Estimates for ideal, clean interfaces

| Formula | Functional | Remark | Work of separation [J/m²] |
|---|---|---|---|
| Pt (100) on top of RbSmS2 (11-20) | estimated r2SCAN+rVV10 | this method failed a lab check: work of separation | 1.84 |
| Pt (001) coating on Al-ended 211 MAX-structured Ti2AlC (0001) | estimated r2SCAN+rVV10 | this method has passed no lab check, and failed one on pairs that react | 5.72 |
| Pnma IrSi(010) on P63/mmc AgAlO2(10-10) | estimated r2SCAN+rVV10 | this method failed a lab check: work of separation | 2.6 |
| ZrSiSe (001) on top of Cu2HgGeS4 (001) | estimated r2SCAN+rVV10 | this method failed a lab check: work of separation | 0.31 |
| I-43d Y2C3(110) on R3m BaTiO3(11-20) | estimated r2SCAN+rVV10 | this method failed a lab check: work of separation | 1.99 |
| ZrS2 (0001) on top of HgCdTe2 (112) [zincblende (110)] | estimated r2SCAN+rVV10 | - | 0.2 |
| SrH2 (100) on top of Sb2S3 (100) | estimated r2SCAN+rVV10 | - | 0.45 |
| I4/mcm Hf2Si(211) on Cmce P(010) | estimated r2SCAN+rVV10 | this method failed a lab check: work of separation | 2.13 |